compound, space group, system, method, remark, result
titanium oxide Ti7O13, P41, (100) surface plane, ML-DFT (r2SCAN), -, IP 4.41 eV
Sr2TeS, R3m, -, ML-hybrid DFT (HSE06), -, estimated electronic band gap 2.44 eV
cesium manganese gold bromide Cs2MnAuBr6, I4/mmm, -, ML-r²SCAN+U+rVV10, -, effective mass of holes 0.42 m0
hexagonal WN(0001) grown on trigonal CaMg2Sb2(0001), -, -, ML-r²SCAN+rVV10, this method failed a lab check, W_sep 2.30 J m-2
molybdenum germanide Mo5Ge3, I4/mcm, "molybdenum vacancy (v(Mo)) diffusion, path: the easiest", ML-r²SCAN on a learned potential's paths, -, migration energy ΔEm 1.97 eV
two-layer AgGaP2Se6 slab, -, -, ML-r²SCAN+rVV10, this method failed a lab check, work of separation W_sep 0.266 J m-2
Zr-Mn-Pt compound Zr5Mn4Pt, P4/mmm, (001) surface plane, ML-DFT (r2SCAN), -, surface formation energy 1.56 J m-2
amorphous Zr51Fe37B12 oxynitride with 20% N, -, -, ML-r²SCAN+rVV10, a learned potential made the glass, mass density ρm 5.17 g/cm3
Ir-Hf-Zn compound Ir2HfZn, I4/mmm, (112) surface plane, an ML model of the study of adsorption in HSE06+D4 (starting from r²SCAN's structures), -, hydrogen adsorption energy E_ads at the HSE06-D4 level -0.99 eV
TmNaGeO4, Pnma, -, ML-DFT (r2SCAN), -, ΔHf -2.73 eV per atom
Al2AsPPt2, P21, -, ML-hybrid DFT (HSE06), -, estimated electronic band gap 0.26 eV
Pd4BBi, C2/c, -, "ML-r²SCAN, quasi-harmonic to first order", -, direction-averaged linear expansion coefficient αL(300 K) computed with the r2SCAN functional 14.9 ppm/°C
magnesium thallium yttrium oxide Mg3TlYO6, R3m, -, ML-DFT (r2SCAN), -, static k value 12.0
hafnium zirconium copper carbide Hf4Zr3Cu9C8, P2/m, -, "ML-r²SCAN, quasi-harmonic to first order", -, direction-averaged linear expansion coefficient αL(300 K) computed with the r2SCAN functional 8.2 ppm/°C
PdScSbO6, P-31c, -, ML-DFT (r2SCAN), -, estimated electronic band gap 2.12 eV
La0.7Er0.3O1.5/1L MoS2 interface, -, -, ML-r²SCAN with hybrid band edges, a learned potential made the glass; this method failed a lab check; 4f levels left out, conduction band offset of La0.7Er0.3O1.5 with respect to MoS2 3.67 eV
67.9SiO2·25.8In2O3·6.3ZnO glass, -, -, ML-DFT (r2SCAN), a learned potential made the glass, static dielectric constant 8.5
zirconium copper indium germanide Zr3CuIn3Ge2, P-62m, -, ML-DFT (r2SCAN), -, G 46.9 GPa
Pt4Pd8Ga3Mn6Ca3, Cmmm, -, ML-DFT (r2SCAN), -, ΔHf -0.68 eV per atom
Pt(100)/1L GeS junction, -, -, ML-r²SCAN+rVV10 with HSE06 band edges, this method failed a lab check, electron injection barrier 0.97 eV
Si0.79Ba0.21O0.768N0.681 glass, -, -, ML-r²SCAN+rVV10, a learned potential made the glass, formation energy per atom -2.13 eV per atom
tetragonal Zr9S2(001) grown on cubic RbF(100), -, -, ML-r²SCAN+rVV10, this method failed a lab check, W_sep 0.76 J m-2
CsIn9As8Te2, I-4m2, K on Cs's site, "an ML model of the study of a defect (r²SCAN, against HSE06's band edges)", further charges may be stable, defect formation energy at mid-gap under the most favorable growth conditions 0.17 eV
SrTe (strontium monotelluride), Pmna, "(101) surface plane, from the bulk band edges", ML-hybrid DFT (HSE06), -, IP 4.77 eV